Estimates, from a fitted model

ML-estimated thermal conductivity k [W/(m K)]
Zr₂Sr₃Se₇ (No. 139) 0.86
Na2HgI4 0.431
Cr₂.₈₅Al₀.₁₅Te₄ 1.70
HfAsO₄F 3.92
Hf₀.₈Ti₀.₂InSb 11.9
Cu₀.₈₈Ag₀.₁InTe₁.₉Mg₀.₁ 1.96
Ce₂Si₁₃Ir₄ (No. 36) 6.6
BO 64
Fe₁.₁Mg₀.₉SiS₄ (No. 227) 1.66
KScW₂O₈ 2.86
ZnCsCl₃ (No. 221) 0.96
CePSe₂O 1.23
MnBSe₃ 2.96
SiCdSb2 4.68
Ni₃LaK₁₉S₁₄ 1.17
SrIBr (strontium bromide iodide) 0.74